## CrGa2N2V3 (P3m1)
ML-r2SCAN meta-GGA results
Drude plasma energy ħΩ_p: 2.38 eV